Surrogate-model predictions

According to surrogate r2SCAN+rVV10, Sc(0001) on C(001) (diamond structure) (remark: this method failed its lab check) has a work of separation of 4.77 J/m². At the surrogate r2SCAN+rVV10 level, P6/mmm TiB$_2$ (0001)/P6/mmm TaB$_2$ (0001) shows a work of separation of 8.14 J/m².